Properties predicted by machine learning for materials that may not exist.

We ran ML-DFT-r2SCAN on Hf12Sc7Ga3Se3 (P42/m) and found that its hyperbolic window width is 0.000 eV.
When ScPd2Ge (Cmcm) is calculated with ML-DFT-r2SCAN, the hyperbolic window width is 0.000 eV.
When Sr3Pt2Zn (Pnma) is calculated with ML-DFT-r2SCAN, the hyperbolic window width is 0.000 eV.
When ScIr2In4 (I4/mmm) is calculated with ML-DFT-r2SCAN, the hyperbolic window width is 0.000 eV.
When La4CaAu3 (I4/mcm) is calculated with ML-DFT-r2SCAN, the hyperbolic window width is 0.000 eV.
When Fe3Co2CuNi2PdPt3 (I-4m2) is calculated with ML-DFT-r2SCAN, the hyperbolic window width is 0.000 eV.
We ran ML-DFT-r2SCAN on Mg6IrCu5 (P2/m) and found that its hyperbolic window width is 0.000 eV.
We ran ML-DFT-r2SCAN on MgSc4U3Cu6Au2 (Cm) and found that its hyperbolic window width is 0.000 eV.
We ran ML-DFT-r2SCAN on W2Ti5AlB2 (P4/mbm) and found that its hyperbolic window width is 0.000 eV.
When Ga4RhCo (Cmmm) is calculated with ML-DFT-r2SCAN, the hyperbolic window width is 0.000 eV.
We ran ML-DFT-r2SCAN on SrTi4Cd2CoRu3 (Pmmm) and found that its hyperbolic window width is 0.000 eV.
When Hf2RuInAs (P4/mmm) is calculated with ML-DFT-r2SCAN, the hyperbolic window width is 0.000 eV.
We ran ML-DFT-r2SCAN on MgPd3Sn (C2/c) and found that its hyperbolic window width is 0.000 eV.
We ran ML-DFT-r2SCAN on Ag2NiCu (C2/m) and found that its hyperbolic window width is 0.000 eV.
We ran ML-DFT-r2SCAN on La2Pd4CuB3 (Cm) and found that its hyperbolic window width is 0.000 eV.
When ScSi4Ni7GeIr2 (I4/mmm) is calculated with ML-DFT-r2SCAN, the hyperbolic window width is 0.000 eV.